Estimates, from a fitted model

compound | ML-estimated band gap [eV]
Li₀.₅GePb₁.₀₅Ba₀.₇S₄ 2.38
NaAlSnS4 2.88
K₂H₂₀CO₁₃ 6.31
Ir₀.₅₅Cr₀.₄₅O₂ 0.66
SmSbO4 4.13
Cs10Hf2Te9 [P21/c] 2.46
Cr₃CuSiS₇ 1.42
YCoO₂ 1.92
Ba₂AsBiSe₅ 1.20
BiI0.72Br0.28O 1.78
CaAgCO₃F 4.49
TePOs 0.88
Be₀.₁₆Cd₃.₈₄Sb₃ 0.51
Dy₂SnSe₅ 0.85
Lu₀.₉Pr₀.₁VO₄ 3.67
PtC₅BrO₅ 3.38
Be₂MoO₅ 3.69
Al₂CuSbS₃ 1.58
KBiTe2 0.58
BaLi₂SiS₄ 4.22
HfS₁.₆₉O₀.₃₁ 2.17
Rb₃Cr₂P₃O₁₂ 2.98
Ce₃MgTl₃HgTe₈ 1.01
Ti0.3Si0.7O2 4.20